Surrogate-model predictions

We ran surrogate HSE06 on interstitial F next to interstitial O in diamond and found that its defect-pair binding energy for F_i(-1) + O_i(0) + h⁺ → F_i–O_i(0) is 1.63 eV.
When a nearest-neighbor pair of a Co_i interstitial and a Re atom occupying a Mg site in MgO (Fm-3m) is calculated with estimated HSE06, the binding energy (positive if they attract) (Re_Mg(-1) + Co_i(-1) → Re_Mg–Co_i(-2)) is 1.06 eV.